Surrogate-model predictions for real and hypothetical materials

## CuPtAl [#189]
ML-r²SCAN results
solar-weighted absorptance of an optically thick sample: 33 %

## LaAl2Bi2 [#57]
ML-r²SCAN results
solar-weighted absorptance of an optically thick sample: 37 %

## Mn7Zn8Cu2Rh14 [#15]
ML-r²SCAN results
solar-weighted absorptance of an optically thick sample: 39 %

## YZn4Si3 [#123]
ML-r²SCAN results
solar-weighted absorptance of an optically thick sample: 40 %

## Hf4TaZn2Mo [#166]
ML-r²SCAN results
solar-weighted absorptance of an optically thick sample: 43 %

## Cu3P6Pb3WAu3 [#139]
ML-r²SCAN results
solar-weighted absorptance of an optically thick sample: 45 %

## ThCu2Ge2 [C2/m]
ML-r²SCAN results
solar-weighted absorptance of an optically thick sample: 45 %

## CaZnU2 [#62]
ML-r²SCAN+rVV10 results
solar-weighted absorptance of an optically thick sample: 37 %